According to ML-DD-RSH-CAM, a S vacancy defect in Rb₂Cs₄S₃ (C2/m) (remark: further charges may be stable) has a (0/+) charge transition level above the VBM of 3.26 eV.
At the ML-DFT-r2SCAN level, CuAuSe₃S (P2₁/m) (at 300 K) shows an isotopically pure lattice thermal conductivity of 4.4 W/mK.
According to ML-r2SCAN+rVV10, the (101) facet of RhSe₄ (P4/ncc) has a work function of 5.04 eV.
At the ML-DFT-HSE06 level, KRbTeSe₃ (P4₂/mnm) shows an estimated Eg of 2.12 eV.
At the ML-r2SCAN+rVV10 level, the (11-20) surface of CuScSe2 (R3m) (from the bulk band edges) shows a valence band maximum below the vacuum level of 4.88 eV.
At the ML-DFT-HSE06 level, Fr₂NaBi₂At₃Pb₃ (Cmc2₁) shows an estimated Eg of 0.64 eV.
According to ML-r2SCAN+rVV10, Be₂Zn₁₂Hg₃Te₁₅S₂ (I-42d) (temperature: 300) has an isotropic average of the lattice thermal conductivity tensor at room temperature without isotopic disorder (phonon Boltzmann equation, r2SCAN meta-GGA) of 2.06 W/mK.
According to ML-r2SCAN+rVV10 with HSE06 band edges, P63/mmc MgMoN2(10-12) on I-42d ZnSnP2(100) has a valence band offset Ev(MgMoN₂) − Ev(ZnSnP₂) of 0.49 eV.
At the ML-r2SCAN with HSE06 band edges level, Hf5Si3 on c-BN(110) (remark: this method failed a lab check) shows an electron injection barrier of 3.03 eV.
At the ML-DFT-r2SCAN level, the (110) facet of AgGaCr₄Se₈ (F-43m) (from the bulk band edges) shows a valence band maximum below the vacuum level of 5.42 eV.
At the ML-DFT-r2SCAN level, the (010) surface of Ti6SiC4 (Cmcm) shows a γ_surf of 2.45 J/m^2.
At the ML-r2SCAN+rVV10 level, the P4₁2₁2 SiO₂(100)/Pm-3m Mg₃NF₃(100) interface (remark: this method failed a lab check) shows a work of separation per unit area of 2.16 J/m^2.
At the ML-DFT-r2SCAN level, BaMg₄Co₂N₄ (P4/ncc) shows a formation energy of -0.63 eV per atom.
According to ML-DFT-r2SCAN, Sc₇Ga₆B₁₅Mo₂₁C₁₄ (P-3) has a modulus of elasticity in shear of 144 GPa.
At the ML-DFT-r2SCAN level, a neutral O vacancy defect in MoO₃ (Pbcm) (O-rich) shows a ΔEf of 2.64 eV.
At the ML-DFT-r2SCAN level, MoCrMg₆ (P-6m2) shows an estimated Eg of 0.00 eV.
At the ML-r2SCAN+rVV10 level, a-Te₀.₄₉Ge₀.₃₁In₀.₂ (remark: a learned potential made the glass) shows a formation energy of -0.08 eV per atom.
At the ML-DFT-r2SCAN level, an isolated Cu impurity in face-centered cubic Gd shows a heat of solution with respect to the pure elemental solute of 0.39 eV.
According to ML-DFT-r2SCAN, the (11-2) facet of Sr₉ZnSi₂Au₆ (C2) has a γ_surf of 0.57 J/m^2.
According to ML-r2SCAN+U, KCrP₂O₇ (P2₁/c) has a formation energy of -2.57 eV per atom.
According to ML-HSE06 + spin-orbit coupling, the In₀.₄₃₇₅Al₀.₅₆₂₅Sb/Al₀.₂₅Ga₀.₇₅As₀.₃₇₅Sb₀.₆₂₅ heterojunction on a (001) Al₀.₅₆₂₅Ga₀.₄₃₇₅Sb substrate (remark: this method failed a lab check) has a conduction band offset Ec(Al₀.₂₅Ga₀.₇₅As₀.₃₇₅Sb₀.₆₂₅) − Ec(In₀.₄₃₇₅Al₀.₅₆₂₅Sb) of -0.62 eV.
According to ML-DFT-r2SCAN, the (111) surface of Ni3Ag5 (Cmmm) has a work function of 4.42 eV.
At the ML-DFT-r2SCAN level, the NbC/CdZnTe₂(001) contact shows an interfacial energy per unit area (γ_int) of 0.97 J/m^2.
At the ML-r2SCAN+rVV10 level, the P6/mmm SrPd₅(10-10)/P6₃/mmc Ru(10-11) interface, fit 2 (remark: this method failed a lab check) shows a work of separation per unit area of 4.28 J/m^2.